Estimates for ideal, clean interfaces

At the estimated r2SCAN+rVV10 level, cubic ScS (100)/orthorhombic IrSi (011) shows a work of separation of 2.13 J/m².
According to estimated r2SCAN+rVV10, Sc (0001) on top of β-NaFeO2-structured LiGaO2 (010) (remark: this method failed a lab check: a work of adhesion's change between two substrates) has a work of separation of 3.57 J/m².